Machine-learning estimates, not calculations

- rhombohedral Al2O3(11-23) on a tetragonal BiOF(001) substrate: ML-estimated r2SCAN+rVV10 work of separation per unit area 1.14 J/m^2
- cubic LaSb(100) on a cubic YbHg(100) substrate: ML-estimated r2SCAN+rVV10 work of separation per unit area 1.5 J/m^2
- P6/mmm SrAg5(11-21) on P-421c Pd4S(100): ML-estimated r2SCAN+rVV10 work of separation per unit area 2.81 J/m^2
- rhombohedral Ge4As2Te7(0001) on a trigonal CaZn2As2(0001) substrate: ML-estimated r2SCAN+rVV10 work of separation per unit area 0.54 J/m^2